Machine-learning estimates, not calculations

At the ML-estimated HSE06 level, the potassium–hafnium complex (K_{Ga}–Hf_{Ga}) in GaN shows a binding energy (neutral pair from neutral constituents, energy cost of separating the pair) of 2.82 eV.
According to ML-HSE06, B on Si's site next to Te on O's site in α-quartz SiO2 (space group P3221) has a binding energy (B_{Si}⁰ + Te_{O}⁰ ⇌ (B_{Si}–Te_{O})⁰, energy cost of separating the pair) of 3.08 eV.
At the surrogate HSE06 level, the gallium–carbon complex (Ga_{S}–C_{S}) in 2H-WS2 shows a binding energy (C_{S}⁻ + Ga_{S}⁻ ⇌ (C_{S}–Ga_{S})²⁻, energy cost of separating the pair) of 0.31 eV.
According to ML-estimated HSE06, the carbon–vacancy complex (C_{i}–Va_{Si}) in Si has a binding energy (Va_{Si}⁰ + C_{i}⁺ ⇌ (Va_{Si}–C_{i})⁺, energy cost of separating the pair) of 3.17 eV.
At the estimated HSE06 level, the chromium–carbon complex (Cr_{i}–C_{Be}) in wurtzite BeO (space group No. 186) shows a binding energy (C_{Be}²⁺ + Cr_{i}²⁺ ⇌ (C_{Be}–Cr_{i})⁴⁺, energy cost of separating the pair) of -1.84 eV.
According to surrogate HSE06, the germanium–arsenic complex (Ge_{C}–As_{C}) in zinc-blende SiC has a binding energy (As_{C}⁺ + Ge_{C}⁺ ⇌ (As_{C}–Ge_{C})²⁺, energy cost of separating the pair) of -0.32 eV.
According to ML-HSE06, F on O's site next to interstitial Cr in monoclinic HfO2 (space group P21/c) has a binding energy (Fermi level at the host's own trapped hole's level, energy cost of separating the pair) of -0.84 eV.
According to ML-estimated HSE06, the nitrogen–cobalt complex (N_{i}–Co_{i}) in tetragonal SrTiO3 (space group No. 140) has a binding energy (Co_{i}⁰ + N_{i}⁻ ⇌ (Co_{i}–N_{i})⁻, energy cost of separating the pair) of 0.31 eV.
At the ML-estimated HSE06 level, the lithium–cadmium complex (Li_{Si}–Cd_{Si}) in ZrSiO4 (space group No. 141) shows a binding energy (Fermi level in the middle of the gap, energy cost of separating the pair) of -1.71 eV.
At the ML-predicted HSE06 level, the nickel–chlorine complex (Ni_{i}–Cl_{O}) in β-Ga2O3 shows a binding energy (Cl_{O}⁺ + Ni_{i}²⁺ ⇌ (Cl_{O}–Ni_{i})³⁺, energy cost of separating the pair) of -0.81 eV.
According to ML-estimated HSE06, the zirconium–tantalum complex (Zr_{Sn}–Ta_{Sn}) in rutile SnO2 (space group No. 136) has a binding energy (Ta_{Sn}⁺ + Zr_{Sn}⁰ ⇌ (Ta_{Sn}–Zr_{Sn})⁺, energy cost of separating the pair) of 0.16 eV.
At the ML-estimated HSE06 level, the tungsten–lithium complex (W_{Hf}–Li_{Hf}) in ordered Hf0.5Zr0.5O2 (space group No. 7) (chemically ordered alloy) shows a binding energy (neutral pair from neutral constituents, energy cost of separating the pair) of 4.63 eV.
At the surrogate HSE06 level, the oxygen–nitrogen complex (O_{i}–N_{Te}) in ZnTe shows a binding energy (Fermi level at the valence band maximum, energy cost of separating the pair) of 0.95 eV.
According to ML-estimated HSE06, the lithium–copper complex (Li_{i}–Cu_{i}) in Ge has a binding energy (Cu_{i}⁺ + Li_{i}⁺ + 2 e⁻ ⇌ (Cu_{i}–Li_{i})⁰, energy cost of separating the pair) of 0.08 eV.
According to ML-predicted HSE06, F on O's site next to La on Mg's site in MgO (space group Fm-3m) has a binding energy (F_{O}⁺ + La_{Mg}⁺ + 2 e⁻ ⇌ (F_{O}–La_{Mg})⁰, energy cost of separating the pair) of 0.65 eV.
According to ML-HSE06, the nickel–selenium complex (Ni_{i}–Se_{P}) in InP has a binding energy (Fermi level at the valence band maximum, energy cost of separating the pair) of -0.7 eV.